Estimates from a network trained on simulations for materials that may not exist (not calculations):

ML-r2SCAN+rVV10 predicts that Pt(001)/Nb-terminated aluminium diboride-structured NbB2(0001) (remark: this method failed a lab check) has an ideal work of separation of 6.18 J/m². ML-HSE06 + spin-orbit coupling predicts that an InAsP (P fraction 0.25)/InAlAs (In fraction 0.8125) heterostructure (substrate: InAs(001)) (remark: this method failed a lab check) has a valence band offset of the first layer with respect to the second layer of -0.01 eV. ML-HSE06 + spin-orbit coupling gives an In0.125Al0.75Ga0.125As/Al0.3125Ga0.6875As0.75Sb0.25 heterostructure (substrate: GaSb(001)) (remark: this method failed a lab check) a valence band offset of the first layer with respect to the second layer of -0.40 eV. ML-r2SCAN with HSE06 band edges predicts that a substitutional N impurity at the S site (N_S) in orthorhombic Er2HfS5 (Pnma) (remark: further charges may be stable; 4f levels left out) has a (-1/0) thermodynamic transition level above the valence band edge of 0.36 eV. ML-DFT (r2SCAN) gives a dilute Ti solute in Ag (Fm-3m) a heat of solution with respect to the pure elemental solute of 0.60 eV. ML-DFT (r2SCAN) predicts that tetragonal VAu (P4/mmm) has a direction-averaged coefficient of linear thermal expansion (CLTE) at 300 K of 12.7 10⁻⁶/K. ML-DFT (r2SCAN) predicts that YSiTe3 (R-3) has a predicted VBM–CBM gap of 1.35 eV. an ML model of a learned potential gives a-Se0.44As0.25Ge0.2Si0.11 a density (d) of 4.11 g/cm³.